Output of a DFT surrogate for known or invented materials (not calculations):

[ML-r²SCAN] AlFe₃Co₆Pt₆ in P1̄: free-carrier plasma frequency = 4.64 eV
[ML-r²SCAN] La2Zn4Sc5 in Fmmm: free-carrier plasma frequency = 2.21 eV